# Learned estimates of DFT results for known or invented materials (not first-principles results)

YPr (space group Cmcm) by ML-r²SCAN => vibrational free energy (50 K) 15.6 meV/atom
ZnBa5Rb4C4O16 (space group C2/m) by ML-r²SCAN => vibrational free energy (50 K) 73.3 meV/atom
Ba3Ga2N4 (space group Pnna) by ML-r²SCAN => vibrational free energy (50 K) 47.0 meV/atom
Cu2MgSiSe3O (space group Cm) by ML-r²SCAN => vibrational free energy (50 K) 41.1 meV/atom
Ru7Mn3Mg17La2 (space group P4/m) by ML-r²SCAN => vibrational free energy (50 K) 35.1 meV/atom
Sr2AlGe3MoN8 (space group P-42m) by ML-r²SCAN => vibrational free energy (50 K) 73.7 meV/atom
ordered Sn0.75Si0.25 (space group Im-3m) by ML-r²SCAN => vibrational free energy (50 K) 24.3 meV/atom
GdY3O6 (space group I41/a) by ML-r²SCAN => vibrational free energy (50 K) 57.8 meV/atom
ordered Mg0.75Hg0.25S (space group P-43m) by ML-r²SCAN => vibrational free energy (50 K) 41.2 meV/atom
AgAuIn (space group I4mm) by ML-r²SCAN => vibrational free energy (50 K) 13.2 meV/atom
K2SiTe5 (space group I4/mcm) by ML-r²SCAN => vibrational free energy (50 K) 19.2 meV/atom
Re2O13Se2 (space group Pba2) by ML-r²SCAN+rVV10 => vibrational free energy (50 K) 79.3 meV/atom